ML estimates for real and hypothetical materials.

| compound | space group | system | method | remark | result |
|---|---|---|---|---|---|
| KNb3O8 | C2/c | O vacancy, in the growth that favours it most | ML-r²SCAN with HSE06 band edges | further charges may be stable | formation energy ΔEf with the Fermi level at the center of the bandgap -1.05 eV |
| Zr3Ti–amorphous HfO2 interface | - | - | ML-DFT-r2SCAN | a learned potential made the glass | unrelaxed W_sep 3.86 J/m^2 |
| 2L-Pd2S3 | - | - | ML-r²SCAN+rVV10 | this method failed a lab check | W_sep 0.420 J/m^2 |
| (100) monoclinic ordered Zn0.5Mg0.5SnTe2 surface | P2/m, #10 | - | ML-r²SCAN+rVV10 | - | surface formation energy 0.34 J/m^2 |